Calculated results with some random noise added

{"compound": "alpha-Al2O3", "system": "C on O's site next to C on O's site", "method": "approximate HSE06", "remark": "a level of C_O–C_O may be missing", "position of the 0/-1 level above the VBM [eV]": 4.86}
{"compound": "monoclinic HfO2", "space_group": "P21/c", "system": "tin on the hafnium site paired with strontium substituting for hafnium", "method": "approximate HSE06", "remark": "the host may rearrange around Sn_Hf–Sr_Hf(0)", "(0/-2) level measured from the valence band maximum [eV]": 0.76}